Machine-learning estimates, not calculations

Pm-3m TmMg(110) on Cmcm ScGe(010) by surrogate r2SCAN+rVV10 => separation work 1.87 J/m²
Fm-3m NiSi2(111) on Fm-3m PbTe(110) by surrogate r2SCAN+rVV10 (remark: this method failed a lab check: work of separation) => separation work 0.86 J/m²
tetragonal Cs2HgO2(001)/cubic boron phosphide (100) interface by surrogate r2SCAN+rVV10 => separation work 0.52 J/m²
cubic iron(II,III) oxide (100)/orthorhombic calcium chloride (010) interface by surrogate r2SCAN+rVV10 (remark: this method failed a lab check: work of separation) => separation work 0.5 J/m²
cubic zinc sulfide (100)/tetragonal silver tetrafluoroaurate (100) interface by surrogate r2SCAN+rVV10 => separation work 0.73 J/m²
orthorhombic iridium monosilicide (010)/ε-GaSe(0001) interface by surrogate r2SCAN+rVV10 (remark: this method failed a lab check: work of separation) => separation work 0.62 J/m²
cubic gallium phosphide (100)/hexagonal thallium indium disulfide (10-10) interface by surrogate r2SCAN+rVV10 => separation work 0.83 J/m²
Pm-3m TbZn(100) on Fd-3m Ge(111) by surrogate r2SCAN+rVV10 (remark: this method failed a lab check: work of separation) => separation work 2.6 J/m²
Cmcm ScSi(111) on Fm-3m ThSe(100) by surrogate r2SCAN+rVV10 => separation work 1.5 J/m²
P63/mmc Ti2GaN(0001) on Fm-3m CeO2(110) by surrogate r2SCAN+rVV10 (remark: this method failed a lab check: work of separation) => separation work 3.41 J/m²
trigonal CaO2H2(0001)/trigonal Li2CeP2(0001) interface by surrogate r2SCAN+rVV10 => separation work 0.52 J/m²
P-62m TaN(10-10) on Pnma YAlO3(110) by surrogate r2SCAN+rVV10 (remark: this method failed a lab check: work of separation) => separation work 2.77 J/m²
face-centered cubic actinium(111)/rhombohedral aluminum fluoride (01-12) interface by surrogate r2SCAN+rVV10 (remark: this method failed a lab check: work of separation) => separation work 1.01 J/m²
hexagonal titanium(10-11)/monoclinic Nb6C5(021) interface by surrogate r2SCAN+rVV10 => separation work 5.27 J/m²
hexagonal perovskite Ba5Ta4O15(0001)/rhombohedral RbHoO2(0001) interface by surrogate r2SCAN+rVV10 => separation work 0.65 J/m²
Ce(001) on C-ended W2C(110) (ζ-Fe2N structure) by surrogate r2SCAN+rVV10 (remark: this method has passed no lab check, and failed one on pairs that react) => ideal work of separation (W_sep) 3.99 J/m²
I4/m Ti5Se4(100) on P63/mmc PtSn(10-11) by surrogate r2SCAN+rVV10 => separation work 1.31 J/m²
aluminum(001)/lithium fluoride (110) (rock salt type) interface by surrogate r2SCAN+rVV10 (remark: this method failed a lab check: a work of adhesion's change between two substrates) => ideal work of separation (W_sep) 0.43 J/m²
hexagonal vanadium aluminum carbide (0001)/D019 trititanium aluminide (0001) interface by surrogate r2SCAN+rVV10 => separation work 5.29 J/m²
C2/m As2Te3(001) on R-3m GaGeTe(0001) by surrogate r2SCAN+rVV10 => separation work 0.25 J/m²
Fd-3m TiW(110) [bcc (110)] on Pm-3n Cr3Si(110) by surrogate r2SCAN+rVV10 => separation work 6.1 J/m²
α-GaGeTe(0001)/cubic cesium hexafluorogermanate (111) interface by surrogate r2SCAN+rVV10 => separation work 0.15 J/m²
pyrite-type palladium diantimonide (111)/cubic magnesium stannide (111) interface by surrogate r2SCAN+rVV10 (remark: this method failed a lab check: work of separation) => separation work 1.8 J/m²
cubic germanium telluride (110)/half-Heusler LiAlSi(110) interface by surrogate r2SCAN+rVV10 => separation work 1.1 J/m²
rhombohedral PtTe(0001)/cubic dititanium carbide (111) interface by surrogate r2SCAN+rVV10 => separation work 2.79 J/m²
hexagonal Hf5Ge3(10-10)/cubic potassium hexachlorostannate (110) interface by surrogate r2SCAN+rVV10 (remark: this method failed a lab check: work of separation) => separation work 2.02 J/m²
cubic titanium nitride (100)/CuAu-type NbIr(101) interface by surrogate r2SCAN+rVV10 => separation work 2.94 J/m²
cubic scandium trialuminide (111)/rhombohedral thorium(IV) nitride (0001) interface by surrogate r2SCAN+rVV10 (remark: this method failed a lab check: work of separation) => separation work 1.52 J/m²
cubic scandium trialuminide (100)/cubic sodium fluoride (100) interface by surrogate r2SCAN+rVV10 (remark: this method failed a lab check: work of separation) => separation work 0.41 J/m²
Pna21 ZnCl2(010) on Pbcn Rh2S3(100) by surrogate r2SCAN+rVV10 => separation work 0.95 J/m²
cubic LaMg(100)/tetragonal CoPt(100) interface by surrogate r2SCAN+rVV10 => separation work 4 J/m²
P4/mmm TiAl(101) on Fm-3m Cs2TeBr6(111) by surrogate r2SCAN+rVV10 (remark: this method failed a lab check: work of separation) => separation work 1.13 J/m²